Neural-network predictions for real and hypothetical materials (not simulated directly)

formula & symmetry & system & functional & remark & result \\
\hline
P63mc CdSe(10-10) on P212121 As2O5(110) & - & - & ML-r²SCAN+rVV10 with HSE06 band edges & - & ΔE_v (CdSe relative to As2O5) 2.15 eV \\
NiPdGe2(110) surface & Pmc2_1 & - & ML-RPBE & - & RPBE E_ad(CO) -0.79 eV \\
amorphous Ge14Se80S6 & - & - & ML-r²SCAN+rVV10 & a learned potential made the glass & material density 4.06 g/cm^3 \\
amorphous Si$_{0.9}$Ti$_{0.1}$O$_{x}$N$_{y}$ (N/(N+O) = 0.05) & - & - & ML-r²SCAN & a learned potential made the glass & ΔE_f -2.82 eV/atom \\
Ia-3 Sc2O3(110) on Pmc21 AlInN2(100) [wurtzite (11-20)], fit 2 & - & - & ML-r²SCAN+rVV10 with HSE06 band edges & - & ΔE_v (Sc2O3 relative to AlInN2) -1.76 eV \\
monolayer PdSe2 contacted by Nb(100) & - & - & ML-r²SCAN+rVV10 & - & work of separation without relaxation 6.16 J/m2 \\
monolayer antimonene contacted by TiSe2 & - & - & ML-r²SCAN+rVV10 with HSE06 band edges & this method failed a lab check & electron injection barrier 1.59 eV \\
cubic SrZrO3(100)/rhombohedral BiAlO3(11-20) stack & - & - & ML-r²SCAN+rVV10 & this method failed a lab check & work of separation W_sep 2.05 J/m2 \\
Ta2TlZn2P3O13 & I4_1/amd & single Ta ↔ Zn site swap, charge: 0 & ML-r²SCAN+U & - & close anti-site pair energy 2.69 eV \\
orthorhombic InGaN2(100) [wurtzite (11-20)]/hexagonal BeO(10-10) heterointerface & - & - & ML-r²SCAN+rVV10 with HSE06 band edges & - & ΔE_v (InGaN2 relative to BeO) 2.48 eV \\
Hf2SnB(0001) surface & P6_3/mmc & - & ML-RPBE & - & E_ad of H using RPBE -1.31 eV \\
HgGa2S2 & R-3m & - & ML-vdW-DF3-opt2 & - & estimated bandgap 1.13 eV \\
TlBa2(OH)7(100) surface & P-1 & - & ML-r²SCAN & - & IP 5.44 eV \\
KAg3Te3 & P2_1/m & - & ML-HSE06 & - & formation energy from the elements -0.34 eV/atom \\
Pb(111)/BaO-terminated cubic perovskite-structured BaZrO3(001) interface & - & - & ML-r²SCAN+rVV10 & this method failed a lab check & work of separation W_sep 0.48 J/m2 \\
CuGa3P2Se2 & P2_1 & Cu_Ga & ML-r²SCAN with HSE06 band edges & further charges may be stable & E(0/-1) - E_VBM 0.13 eV \\